Machine-learning estimates, not calculations

According to ML-predicted r2SCAN+rVV10, the chalcopyrite CuAlTe2(001)/cubic CdSe(100) interface has an ideal work of separation (W_sep) of 1.44 J/m2.

At the ML-predicted r2SCAN+rVV10 level, the hexagonal Ta5N6(0001)/cubic PtSn2(111) interface shows an ideal work of separation (W_sep) of 2.06 J/m2.

According to ML-predicted r2SCAN+rVV10, P63mc ZnO(11-20) on Pnma NdScO3(100) has an ideal work of separation (W_sep) of 1.6 J/m2.

According to ML-predicted r2SCAN+rVV10, the orthorhombic ZrSi(111)/SiC(110) (F-43m) interface (remark: this method failed a lab check: work of separation) has an ideal work of separation (W_sep) of 2.61 J/m2.

According to ML-predicted r2SCAN+rVV10, the rhombohedral Ni3Se2(01-12)/orthorhombic FeSe2(101) interface (remark: this method failed a lab check: work of separation) has an ideal work of separation (W_sep) of 0.52 J/m2.

At the ML-predicted r2SCAN+rVV10 level, Pmn21 TaIrTe4(001) on Cmcm Hf3AlN(001) shows an ideal work of separation (W_sep) of 1.5 J/m2.

At the ML-predicted r2SCAN+rVV10 level, the pyrochlore Bi2Ir2O7(110)/cubic Rb2PtCl6(110) interface (remark: this method failed a lab check: work of separation) shows an ideal work of separation (W_sep) of 0.78 J/m2.

At the ML-predicted r2SCAN+rVV10 level, the CrB-type TaB(010)/rock-salt NdSb(100) interface shows an ideal work of separation (W_sep) of 2.92 J/m2.

According to ML-predicted r2SCAN+rVV10, the orthorhombic IrSi(010)/monoclinic Nb6C5(11-1) interface has an ideal work of separation (W_sep) of 3.46 J/m2.

At the ML-predicted r2SCAN+rVV10 level, Pa-3 PdSb2(100) on Pm-3m FeRh(100) shows an ideal work of separation (W_sep) of 2.73 J/m2.

At the ML-predicted r2SCAN+rVV10 level, the fcc Ag(111)/NaCl-type ThGe(100) interface shows an ideal work of separation (W_sep) of 1.8 J/m2.

According to ML-predicted r2SCAN+rVV10, Zn(0001) in contact with N-terminated Ta2N(−12−11) (remark: this method has passed no lab check, and failed one on pairs that react) has a separation work of 2.08 J/m2.